Output of a DFT surrogate (not calculations):

ML-r2SCAN meta-GGA run on orthorhombic Ta₃MnMg₄ in Pmmm, No. 47 finished: hydrostatic bulk modulus = 86 GPa
ML-r²SCAN+rVV10 run on hexagonal BaSrSb₂ in P-62m, No. 189 finished: volume = 39 Å³/atom
ML-r2SCAN meta-GGA run on BaHfSn3O9 in P-6c2 finished: distance to the next valence band = 0.00 eV
ML-r2SCAN meta-GGA run on trigonal Th₂U₂Re₈PdRh in P-3m1, No. 164 finished: universal anisotropy index = 1.0
ML-r2SCAN meta-GGA run on YRu2In in Pmma finished: largest atomic moment = 0.6 μB
ML-r2SCAN meta-GGA run on hexagonal CdNb₃Au₆ in P6₃22, No. 182 finished: interband ε2 (0.5 eV) = 69
ML-r2SCAN meta-GGA run on YTa3NbCoW4 in I4/mmm finished: reflectance (650 nm) = 57 %
ML-r²SCAN+U run on monoclinic Sr₇U₂NiO₁₄ in Cm, No. 8 finished: elastic constant (C44) = 48 GPa
ML-r²SCAN+U+rVV10 run on tetragonal Ba₂NaCo₃O₇ in I-42d, No. 122 finished: lead of parallel spins over the best other order = -235 meV per magnetic atom
ML-r²SCAN+U and HSE06 run on AlVAsO6 in P42nm finished: largest harvesting figure = 0.9 GPa
ML-r2SCAN meta-GGA run on triclinic AgCa₃IrO₆ in P-1, No. 2 finished: hole density of states mass = 6 m_e
ML-r²SCAN+U and HSE06 run on Cs3VF6 in P21/c finished: highest polar longitudinal frequency = 537 cm-1
ML-r2SCAN meta-GGA run on orthorhombic CaRhMn₂In in Imm2, No. 44 finished: transverse sound speed = 2.3 km/s
ML-r2SCAN meta-GGA run on monoclinic NdSb₃O₉ in P2₁/m, No. 11 finished: mean sound speed = 3.9 km/s
ML-r2SCAN meta-GGA run on cubic Nb₆SbTi in Pm-3, No. 200 finished: transverse sound speed = 3.0 km/s
ML-r2SCAN meta-GGA run on trigonal Fe₉ZnPt₂ in P-3m1, No. 164 finished: largest atomic moment = 3.0 μB
ML-r²SCAN+U run on LaWO4 in P4/nbm finished: estimated least direct gap = 1.5 eV
ML-HSE06 hybrid DFT run on orthorhombic MgHgTe₂ in Pna2₁, No. 33 finished: estimated least direct gap with spin-orbit coupling = 1.4 eV
ML-r2SCAN meta-GGA run on La3In3Al in Cmcm finished: interband ε2 (2 eV) = 20
ML-r2SCAN meta-GGA run on hexagonal Pm₃Al in P6₃/mmc, No. 194 finished: highest plasma frequency = 3.3 eV
ML-r2SCAN meta-GGA run on triclinic Y₂Ag₂Te₂SO in P-1, No. 2 finished: Poisson ratio = 0.32
ML-r²SCAN+rVV10 run on TlC10S2H8Br2Cl2 in P-1 finished: transverse sound speed = 1.4 km/s
ML-r2SCAN meta-GGA run on orthorhombic Hf₉Ta₉Si₁₀B in Cmcm, No. 63 finished: width of hyperbolic range = 0.00 eV
ML-r2SCAN meta-GGA run on orthorhombic Zr₃NbRh₄ in Pmma, No. 51 finished: interband ε2 (1.5 eV) = 27